# Values estimated by a neural network for real and hypothetical materials

Formula & Functional & Remark & ε$_{s}$ \\
\hline
amorphous Ti40W22Al22La16 oxide & ML-r2SCAN & a learned potential made the glass & 17.8 \\
amorphous (PbO)$_{0.64}$(TiO$_{2}$)$_{0.21}$(SiO$_{2}$)$_{0.09}$(TeO$_{2}$)$_{0.06}$ & ML-r2SCAN & a learned potential made the glass & 20.1 \\
amorphous In66Ga17Zn8Fe9 oxide & ML-r2SCAN & a learned potential made the glass & 15.3 \\
amorphous Si55B45 oxynitride with 18% N & ML-r2SCAN & a learned potential made the glass & 4.11 \\
amorphous Al48Si28Ca24 oxide & ML-r2SCAN & a learned potential made the glass & 7.9 \\
amorphous As$_{26}$Sb$_{36}$B$_{22}$Se$_{16}$ & ML-r2SCAN & a learned potential made the glass & 23.9 \\
amorphous (HfO$_{2}$)$_{0.658}$(Nb$_{2}$O$_{5}$)$_{0.262}$(Al$_{2}$O$_{3}$)$_{0.081}$ & ML-r2SCAN & a learned potential made the glass & 18.7 \\
amorphous (HfO$_{2}$)$_{0.569}$(SiO$_{2}$)$_{0.416}$(La$_{2}$O$_{3}$)$_{0.015}$ & ML-r2SCAN & a learned potential made the glass & 11.2 \\
amorphous (SiO$_{2}$)$_{0.541}$(ZrO$_{2}$)$_{0.306}$(CaO)$_{0.133}$(B$_{2}$O$_{3}$)$_{0.02}$ & ML-r2SCAN & a learned potential made the glass & 8.9 \\
amorphous Te59Zr35Ge6 oxide & ML-r2SCAN & a learned potential made the glass & 17.7 \\
amorphous Si$_{0.56}$Zr$_{0.27}$Mg$_{0.17}$O$_{0.646}$N$_{0.789}$ & ML-r2SCAN & a learned potential made the glass & 13.0 \\
amorphous Hf$_{17}$Ge$_{49}$Se$_{34}$ & ML-r2SCAN & a learned potential made the glass & 21.1 \\